* Ac<sub>3</sub>N<sub>2</sub> (space group R-3m): ML-r2SCAN energy of formation -1.04 eV per atom
* Cs<sub>8</sub>Y<sub>7</sub>Hf<sub>16</sub>ScO<sub>48</sub> (space group P2/m): ML-r2SCAN mean lattice thermal conductivity with one isotope of each element at 300 K by the Boltzmann equation in r2SCAN 4.3 W/(m K)
* a-La–Hf–Si–Nb–O (13.5 at.% La, 9.4 at.% Hf, 6.6 at.% Si, 5.2 at.% Nb and 65.3 at.% O): ML-r2SCAN (remark: a learned potential made the glass) static dielectric constant 18.4
* Sr<sub>4</sub>CuScOsMoO<sub>12</sub> (space group Pmmn): ML-r2SCAN+U+rVV10 estimated band gap 0.69 eV
* CsNb<sub>6</sub>Sb<sub>2</sub> (space group I4/mmm): ML-r2SCAN shear modulus 27.7 GPa
* Y<sub>3</sub>MgN<sub>3</sub>(1 0 0) (space group P4/mmm): ML-r2SCAN work function 2.55 eV
* a-Si–Ta–O (29.5 at.% Si, 3.3 at.% Ta and 67.2 at.% O): ML-HSE06 (remark: a learned potential made the glass) estimated gap with tail states 5.88 eV
* Hf<sub>8</sub>Ta<sub>5</sub>Ti<sub>2</sub>VSi<sub>12</sub> (space group P6mm): ML-r2SCAN shear modulus 118 GPa
* amorphous SiO<sub>2</sub>/HfO<sub>2</sub> stack with an oxide layer whose cations are 50% gadolinium and 50% lanthanum at a combined areal density of 10.9×10¹⁴ cm⁻²: ML-r2SCAN (remark: a learned potential made the glass; this method failed a lab check; the HfO2 is largely crystalline) threshold shift -0.561 V
* R32 Ni3S2(21-31) on I4/mmm BaO2(110): ML-r2SCAN+rVV10 with HSE06 band edges (remark: this method failed a lab check) electron barrier 2.25 eV
* Cd<sub>4</sub>MgS<sub>5</sub> (space group Cmc2<sub>1</sub>): ML-r2SCAN static permittivity 8.3
* a-Nb–Ba–Na–O (15.1 at.% Nb, 14.2 at.% Ba, 12.6 at.% Na and 58.2 at.% O): ML-r2SCAN+rVV10 (remark: a learned potential made the glass) density 4.59 g/cm³
* Ba<sub>2</sub>TiSiN<sub>4</sub>(11-20) (space group R3m): ML-r2SCAN ionization potential 2.97 eV
* HfOs/Ge(001) metal-semiconductor junction: ML-r2SCAN interface energy 1.13 J/m²
* Na<sub>2</sub>GeSe<sub>3</sub>(0 1 0) (space group P2<sub>1</sub>/c): ML-r2SCAN surface energy 0.22 J/m²
* Sc4RuRhPb2 (space group P4/mmm): ML-r2SCAN, quasi-harmonic to first order mean linear thermal expansion at 300 K by r2SCAN 12.6 10⁻⁶/K
* film of hexagonal MoC(10-11) on tetragonal InGaAs<sub>2</sub>(001) [zincblende (100)]: ML-r2SCAN+rVV10 (remark: this method failed a lab check) work of separation 2.28 J/m²
* K<sub>2</sub>SmGdO<sub>4</sub> (space group P-3m1): ML-HSE06 (remark: 4f levels left out) estimated band gap 5.23 eV
* PbTiO<sub>3</sub>/Ba<sub>0.5</sub>Pb<sub>0.5</sub>HfO<sub>3</sub> interface, pseudomorphic on Ba<sub>0.5</sub>Pb<sub>0.5</sub>Sn<sub>0.5</sub>Ti<sub>0.5</sub>O<sub>3</sub>(001): an ML model of a dielectric-dependent hybrid + SOC (remark: this method failed a lab check) electron barrier from the first layer into the second 1.37 eV
* Y<sub>8</sub>MnAl<sub>7</sub>O<sub>24</sub> (space group P-1): ML-HSE06 electronic permittivity 3.79
* In16SiGe3S16 (space group Cc), interstitial B, in the growth that favours it most: ML-r2SCAN+rVV10 with HSE06 band edges (remark: further charges may be stable) formation energy with Fermi level in mid gap 1.80 eV
* film of cubic RbF(100) on half-Heusler ZrCoBi(110): ML-r2SCAN+rVV10 (remark: this method failed a lab check) work of separation 0.63 J/m²
* Cd<sub>3</sub>Fe<sub>2</sub>Sn<sub>6</sub>I<sub>14</sub>Br<sub>2</sub>Cl<sub>8</sub> (space group P-1): ML-HSE06+D3 estimated band gap 2.57 eV
* C12H24MgO2 (space group P-1): ML-r2SCAN+rVV10 (remark: without LO-TO splitting) top optical phonon 3232 cm⁻¹
* rhombohedral MgTiO<sub>3</sub>(0001) covered by cubic CaS(100): ML-r2SCAN+rVV10 with HSE06 band edges valence offset (film less substrate) 2.44 eV
* film of face-centered cubic Al(100) on tetragonal NbRu(101): ML-r2SCAN+rVV10 (remark: this method failed a lab check) work of separation 3.80 J/m²
* cubic BAs(111)B covered by cubic La<sub>2</sub>O<sub>3</sub>(110): ML-r2SCAN+rVV10 with HSE06 band edges valence offset (film less substrate) -3.15 eV
* film of orthorhombic IrSi(101) on GaSe(0001) (P6<sub>3</sub>/mmc): ML-r2SCAN+rVV10 (remark: this method failed a lab check) work of separation 0.42 J/m²
* HgAu<sub>2</sub>SiSe<sub>2</sub>S<sub>2</sub> (space group C2): ML-evGW0 estimated band gap 2.15 eV
* Ta10Bi4Ir8O13 (space group Cm), (010) surface: an ML model of the study of adsorption in HSE06+D4 (starting from r2SCAN's structures) adsorption energy of H by HSE06+D4 -1.13 eV
* Ca<sub>2</sub>PbO<sub>4</sub> (space group Pbca), T = 300 K: ML-r2SCAN isotopically pure lattice thermal conductivity 4.7 W/(m K)
* Ba<sub>3</sub>MgTl (space group Pmc2<sub>1</sub>): ML-r2SCAN, from the Fermi surface mean plasma frequency 1.45 eV